Surrogate-model predictions

formula	functional	remark	work of separation [J/m²]
Cu(001)/MgGa2O4(001)	ML-predicted r2SCAN+rVV10	this method failed a lab check: a work of adhesion's change between two substrates	0.95
Hf5Ge3(10-10)/TiGa3(112)	ML-predicted r2SCAN+rVV10	-	3.58
I4/mmm Bi2O2Se(103) on R-3m RbLaSe2(0001)	ML-predicted r2SCAN+rVV10	-	0.24
MoC(10-10)/Cu2CdSiTe4(001)	ML-predicted r2SCAN+rVV10	this method failed a lab check: work of separation	1.13
MoB(001)/hexagonal BN(0001)	ML-predicted r2SCAN+rVV10	this method failed a lab check: work of separation	0.33
P4/mcc NbTe4(111) on R-3m MgB9N(0001)	ML-predicted r2SCAN+rVV10	this method failed a lab check: work of separation	1.52
Ti3AlC(100)/BaNb7O9(001)	ML-predicted r2SCAN+rVV10	-	3.41
I4/m Ta4N5(001) on Pm-3m SmRh(100)	ML-predicted r2SCAN+rVV10	-	3.62
TaN(11-20) (P-6m2)/NaNO3(0001)	ML-predicted r2SCAN+rVV10	this method failed a lab check: work of separation	3.41
Pt2Si3(0001)/LaPb3(111)	ML-predicted r2SCAN+rVV10	-	1.71
zinc-blende BN(110)/t-HfO2(100)	ML-predicted r2SCAN+rVV10	-	2.41
Au(100)/Co2MnSn(100)	ML-predicted r2SCAN+rVV10	-	3.76
BaPd(010)/LaPd3(100)	ML-predicted r2SCAN+rVV10	-	1.82
P63/mcm Ta5N6(0001) on Pm-3m LaPd3(111)	ML-predicted r2SCAN+rVV10	-	2.62
I-43d Y2C3(110) on Fm-3m AgBr(111)	ML-predicted r2SCAN+rVV10	this method failed a lab check: work of separation	2.12
SnF4(001)/cubic GeTe(100)	ML-predicted r2SCAN+rVV10	-	0.3
Bi2Te2S(0001)/GeS(001)	ML-predicted r2SCAN+rVV10	-	0.22
Ca2SnO4(010)/CaSc2O4(100)	ML-predicted r2SCAN+rVV10	-	1.81
In(101) on Y-ended YB2(11−21) (aluminium diboride structure)	ML-predicted r2SCAN+rVV10	this method has passed no lab check, and failed one on pairs that react	1.82
TiSi2(001) (Fddd)/Mg3Sb2(0001)	ML-predicted r2SCAN+rVV10	this method failed a lab check: work of separation	1.6
Cmcm Fe3Al2Si4(021) on P63mc InN(10-10)	ML-predicted r2SCAN+rVV10	this method failed a lab check: work of separation	2.45
NaTlO2(10-14)/SiO2(100) (P4_12_12)	ML-predicted r2SCAN+rVV10	-	2.04
TaIr3(100)/Bi2O2Se(103)	ML-predicted r2SCAN+rVV10	this method failed a lab check: work of separation	2.86
I-42m Cu2CdGeTe4(001) on P212121 BeO2H2(011)	ML-predicted r2SCAN+rVV10	-	0.25
In(001)/BaTiF6(10-10)	ML-predicted r2SCAN+rVV10	this method failed a lab check: work of separation	0.22
I4/mmm VNi3(101) on Pbcn V2C(010)	ML-predicted r2SCAN+rVV10	-	5.74
Mo(111)/ZrAl3(101)	ML-predicted r2SCAN+rVV10	-	4.27
ScPt(110)/KTbS2(10-14)	ML-predicted r2SCAN+rVV10	this method failed a lab check: work of separation	1.17
Y2Si2O7(110)/LaOF(101)	ML-predicted r2SCAN+rVV10	-	1.36
BiOF(001)/ε-GaSe(0001)	ML-predicted r2SCAN+rVV10	-	0.25
Zr3GeO8(001)/K2S(110)	ML-predicted r2SCAN+rVV10	-	0.74
YRh2(110)/ErAuSn(110)	ML-predicted r2SCAN+rVV10	this method failed a lab check: work of separation	3.12